Surrogate-model predictions for real and hypothetical materials:

With ML-r2SCAN+rVV10, we obtain for amorphous Ba53N38H9 at 1.698 g/cm³ (remark: a learned potential made the glass) an E_form of -0.78 eV per atom.

With ML-r2SCAN+rVV10, we obtain for amorphous Si16Sb16S68 (remark: a learned potential made the glass) an E_form of -0.38 eV per atom.

With ML-r2SCAN+rVV10, we obtain for (HfO2)0.81(Nb2O5)0.19 glass (remark: a learned potential made the glass) an E_form of -3.44 eV per atom.

With ML-r2SCAN+rVV10, we obtain for B45C22H21N12 glass (1.851 g/cc) (remark: a learned potential made the glass) an E_form of -0.08 eV per atom.

With ML-r2SCAN+rVV10, we obtain for amorphous Sr75Ta19S6 oxide (remark: a learned potential made the glass) an E_form of -3.16 eV per atom.

With ML-DFT-r2SCAN, we obtain for non-crystalline W68Sn23Fe9 (remark: a learned potential made the glass) an E_form of 0.49 eV per atom.

With ML-r2SCAN+rVV10, we obtain for (ZrO2)0.52(La2O3)0.13(HfO2)0.181(SiO2)0.169 glass (remark: a learned potential made the glass) an E_form of -3.62 eV per atom.

Calculations on amorphous C71Ni27B2 at 2.924 g/cm³ with ML-r2SCAN+rVV10 (remark: a learned potential made the glass) yield an E_form of 0.50 eV per atom.

Calculations on Ge34Te17Se49 glass with ML-r2SCAN+rVV10 (remark: a learned potential made the glass) yield an E_form of -0.13 eV per atom.

Calculations on Sr56H44 glass (1.873 g/cc) with ML-r2SCAN+rVV10 (remark: a learned potential made the glass) yield an E_form of -0.55 eV per atom.

With ML-r2SCAN+rVV10, we obtain for (ZrO2)0.711(TiO2)0.258(La2O3)0.031 glass (remark: a learned potential made the glass) an E_form of -3.60 eV per atom.

With ML-r2SCAN+rVV10, we obtain for (Lu2O3)0.408(SnO2)0.549(SiO2)0.042 glass (remark: a learned potential made the glass) an E_form of -2.88 eV per atom.

With ML-r2SCAN+rVV10, we obtain for amorphous Bi56W29Al15 oxide (remark: a learned potential made the glass) an E_form of -1.97 eV per atom.

With ML-r2SCAN+rVV10, we obtain for (Ta2O5)0.22(TiO2)0.402(ZrO2)0.378 glass (remark: a learned potential made the glass) an E_form of -3.30 eV per atom.

With ML-r2SCAN+rVV10, we obtain for (SiO2)0.785(GeO2)0.168(P2O5)0.047 glass (remark: a learned potential made the glass) an E_form of -2.70 eV per atom.

Calculations on (Y2O3)0.532(SiO2)0.413(B2O3)0.056 glass with ML-r2SCAN+rVV10 (remark: a learned potential made the glass) yield an E_form of -3.57 eV per atom.

Calculations on (TiO2)0.51(GeO2)0.45(HfO2)0.04 glass with ML-r2SCAN+rVV10 (remark: a learned potential made the glass) yield an E_form of -2.59 eV per atom.

With ML-r2SCAN+rVV10, we obtain for (HfO2)0.773(Ta2O5)0.196(Sc2O3)0.031 glass (remark: a learned potential made the glass) an E_form of -3.50 eV per atom.

Calculations on (HfO2)0.5(ZnO)0.36(ZrO2)0.14 glass with ML-r2SCAN+rVV10 (remark: a learned potential made the glass) yield an E_form of -3.12 eV per atom.

With ML-r2SCAN+rVV10, we obtain for amorphous W22Sb33Te45 (remark: a learned potential made the glass) an E_form of 0.03 eV per atom.

Calculations on non-crystalline Ni71Zr13Si16 with ML-DFT-r2SCAN (remark: a learned potential made the glass) yield an E_form of -0.38 eV per atom.

Calculations on non-crystalline Fe55Ga5B40 with ML-DFT-r2SCAN (remark: a learned potential made the glass) yield an E_form of -0.02 eV per atom.

Calculations on (HfO2)0.706(MgO)0.225(La2O3)0.07 glass with ML-r2SCAN+rVV10 (remark: a learned potential made the glass) yield an E_form of -3.62 eV per atom.

With ML-r2SCAN+rVV10, we obtain for Ga28Ge7Si14S51 glass (remark: a learned potential made the glass) an E_form of -0.48 eV per atom.

With ML-r2SCAN+rVV10, we obtain for Ge26Si35Te39 glass (remark: a learned potential made the glass) an E_form of 0.11 eV per atom.

Calculations on non-crystalline Co58Cr21B21 with ML-DFT-r2SCAN (remark: a learned potential made the glass) yield an E_form of 0.10 eV per atom.

Calculations on non-crystalline Co72Ta15B13 with ML-DFT-r2SCAN (remark: a learned potential made the glass) yield an E_form of 0.02 eV per atom.

Calculations on W19Sb43Te38 glass with ML-r2SCAN+rVV10 (remark: a learned potential made the glass) yield an E_form of 0.05 eV per atom.

Calculations on B62N29H9 glass (2.849 g/cc) with ML-r2SCAN+rVV10 (remark: a learned potential made the glass) yield an E_form of -0.37 eV per atom.

With ML-r2SCAN+rVV10, we obtain for amorphous Sn53Zr23Si18In6 oxide (remark: a learned potential made the glass) an E_form of -2.37 eV per atom.

Calculations on La0.55K0.38Hf0.07O0.519N0.424 glass with ML-r2SCAN+rVV10 (remark: a learned potential made the glass) yield an E_form of -2.11 eV per atom.

With ML-r2SCAN+rVV10, we obtain for Ca4C94N2 glass (3.162 g/cc) (remark: a learned potential made the glass) an E_form of 0.56 eV per atom.